# Estimates from a network trained on simulations for known or invented materials

[ML-r2SCAN+U] monoclinic Mn2Tl3V2P12O36 (Pm): predicted rate of change of the minimum vertical gap with the natural logarithm of volume = 0.9 eV
[ML-r²SCAN] tetragonal Al2P3N7 (P-42_1m): predicted rate of change of the minimum vertical gap with the natural logarithm of volume = -3.1 eV
[ML-r²SCAN] tetragonal GeSn2O6 (P4_2/mnm): predicted rate of change of the minimum vertical gap with the natural logarithm of volume = -10.5 eV
[ML-r²SCAN] trigonal CaSiSO6 (P312): predicted rate of change of the minimum vertical gap with the natural logarithm of volume = -5.8 eV
[ML-r²SCAN] tetragonal CaLa2Nb2N6 (I4/mmm): predicted rate of change of the minimum vertical gap with the natural logarithm of volume = 1.0 eV
[ML-r2SCAN+U] cubic Cr5O12 (P2_13): predicted rate of change of the minimum vertical gap with the natural logarithm of volume = -0.2 eV
[ML-r2SCAN+U] monoclinic CaCrF5 (P2_1/c): predicted rate of change of the minimum vertical gap with the natural logarithm of volume = -1.3 eV
[ML-r2SCAN+rVV10] orthorhombic CsLiI2 (Cmcm): predicted rate of change of the minimum vertical gap with the natural logarithm of volume = -1.9 eV
[ML-r²SCAN] Sr2Ag2TeSeI2 (P212121): predicted rate of change of the minimum vertical gap with the natural logarithm of volume = -1.3 eV
[ML-r²SCAN] monoclinic BaPbNaF7 (P2_1/c): predicted rate of change of the minimum vertical gap with the natural logarithm of volume = -1.2 eV
[ML-r²SCAN] monoclinic Ba6MgFe6Cu4O18 (P2_1/c): predicted rate of change of the minimum vertical gap with the natural logarithm of volume = -0.2 eV
[ML-r²SCAN] tetragonal BiHgO2F (P4mm): predicted rate of change of the minimum vertical gap with the natural logarithm of volume = 0.0 eV
[ML-r2SCAN+U+rVV10] monoclinic RbYI3 (P2_1): predicted rate of change of the minimum vertical gap with the natural logarithm of volume = 0.9 eV
[ML-r2SCAN+rVV10] MgBi4S7 (P21/m): predicted rate of change of the minimum vertical gap with the natural logarithm of volume = 1.0 eV
[ML-r2SCAN+rVV10] orthorhombic C8H9IO2 (Cmc2_1): predicted rate of change of the minimum vertical gap with the natural logarithm of volume = 1.4 eV
[ML-r2SCAN+rVV10] orthorhombic TlIn2F7 (Cmmm): predicted rate of change of the minimum vertical gap with the natural logarithm of volume = -0.8 eV
[ML-r2SCAN+rVV10] monoclinic RaBiCuTe3 (P2_1/m): predicted rate of change of the minimum vertical gap with the natural logarithm of volume = -2.5 eV
[ML-r2SCAN+U] monoclinic Pb2CrVO6 (P2_1/c): predicted rate of change of the minimum vertical gap with the natural logarithm of volume = 2.1 eV
[ML-r2SCAN+rVV10] monoclinic LaInTe3 (P2_1/m): predicted rate of change of the minimum vertical gap with the natural logarithm of volume = 1.0 eV
[ML-r²SCAN] tetragonal MgGa2SnN4 (I-42m): predicted rate of change of the minimum vertical gap with the natural logarithm of volume = -5.1 eV
[ML-r2SCAN+U] LaFeMo2O8 (P-3m1): predicted rate of change of the minimum vertical gap with the natural logarithm of volume = 1.6 eV
[ML-r2SCAN+U] rhombohedral V3O2F5 (R-3c): predicted rate of change of the minimum vertical gap with the natural logarithm of volume = 0.5 eV
[ML-r2SCAN+rVV10] CuScS2 (P321): predicted rate of change of the minimum vertical gap with the natural logarithm of volume = 0.7 eV